Q: What does ML-r2SCAN+rVV10 give for ordered HgIn3SnAs0.5P4.5 (3 1 0) [C2]?
A: The surface energy is 0.8 J/m².

Q: What does ML-r2SCAN+rVV10 give for the (100) surface of KTl2BSe3 [P21/m]?
A: The surface energy is 0.2 J/m².

Task: estimate the ML-r2SCAN+U result for the (10-11) surface of Co3BaF8 [R-3].
Answer: surface energy 0.6 J/m²

Q: What does ML-DFT (r2SCAN) give for CaMg (2 1 0) [Pm-3m]?
A: The surface energy is 0.7 J/m².

Q: What does ML-DFT (r2SCAN) give for Sc3BBi (2 1 1) [Pm-3m]?
A: The surface energy is 1.3 J/m².

Q: What does ML-r2SCAN+rVV10 give for K8Sb2Te (0 0 1) [Immm]?
A: The surface energy is 0.3 J/m².

Q: What does ML-DFT (r2SCAN) give for Li2BaSn3 (10-10) [P6/mmm]?
A: The surface energy is 0.5 J/m².

Q: What does ML-DFT (r2SCAN) give for Zr2S (0 3 1) [Pnnm]?
A: The surface energy is 1.5 J/m².

Q: What does ML-DFT (r2SCAN) give for GdIrFe2O6 (1 0 2) [Pmc21]?
A: The surface energy is 1.5 J/m².

Task: estimate the ML-r2SCAN+rVV10 result for the (221) surface of SrCuIn [P213].
Answer: surface energy 0.9 J/m²

Task: estimate the ML-r2SCAN+rVV10 result for PbCu2SnGeTe4 (10-14) [R3m].
Answer: surface energy 0.4 J/m²

Task: estimate the ML-DFT (r2SCAN) result for RbCeSe2 (10-14) [R-3m].
Answer: surface energy 0.3 J/m²

Task: estimate the ML-DFT (r2SCAN) result for Y2Si2O7 (1 0 0) [P-1].
Answer: surface energy 0.9 J/m²

Task: estimate the ML-r2SCAN+rVV10 result for Ni3Ir (0 1 0) [Pmmn].
Answer: surface energy 2.7 J/m²

Q: What does ML-r2SCAN+rVV10 give for LiPdSn (0 0 1) [P4/nmm]?
A: The surface energy is 0.7 J/m².

Task: estimate the ML-r2SCAN+rVV10 result for Gd2YScO6 (2 1 1) [P4/mcc].
Answer: surface energy 1.3 J/m²

Task: estimate the ML-r2SCAN+U result for Mg2NiO3 (1 1 -2) [C2/m].
Answer: surface energy 1.2 J/m²

Task: estimate the ML-DFT (r2SCAN) result for BeHgSi2As4 (1 1 0) [I-4].
Answer: surface energy 0.7 J/m²

Task: estimate the ML-r2SCAN+rVV10 result for NaYTiNbO6 (1 0 0) [P21].
Answer: surface energy 1.4 J/m²

Q: What does ML-r2SCAN+rVV10 give for the (001) surface of Be2GeS4 [I-42m]?
A: The surface energy is 0.8 J/m².

Task: estimate the ML-DFT (r2SCAN) result for the (011) surface of Cu3MoO3 [P21/m].
Answer: surface energy 0.8 J/m²

Task: estimate the ML-DFT (r2SCAN) result for the (21-31) surface of Sr(BrO3)2 [P-3].
Answer: surface energy 0.2 J/m²

Task: estimate the ML-r2SCAN+rVV10 result for Ti3MoN4 (1 1 1) [Cmmm].
Answer: surface energy 1.8 J/m²

Task: estimate the ML-DFT (r2SCAN) result for Na2CaZn3P4Au6 (1 1 0) [P41].
Answer: surface energy 0.7 J/m²

Q: What does ML-DFT (r2SCAN) give for the (10-10) surface of Sc7NCl12 [R3]?
A: The surface energy is 0.3 J/m².

Task: estimate the ML-r2SCAN+rVV10 result for SrZrSe3 (1 2 1) [Pnma].
Answer: surface energy 0.7 J/m²

Task: estimate the ML-DFT (r2SCAN) result for Pt (2 1 1).
Answer: surface energy 1.9 J/m²

Q: What does ML-DFT (r2SCAN) give for Sr2RhSi (11-20) [R3m]?
A: The surface energy is 0.7 J/m².

Task: estimate the ML-DFT (r2SCAN) result for the (010) surface of Bi2Hf35Ti11O96 [Cm].
Answer: surface energy 1.4 J/m²

Q: What does ML-DFT (r2SCAN) give for ZnIn2SnO6 (11-20) [R3]?
A: The surface energy is 1.4 J/m².

Task: estimate the ML-r2SCAN+rVV10 result for ordered In0.5Ga0.5Se (0 0 1) [P2/m].
Answer: surface energy 0.1 J/m²

Q: What does ML-DFT (r2SCAN) give for BiTa7V7ReO40 (1 1 -1) [P1]?
A: The surface energy is 0.7 J/m².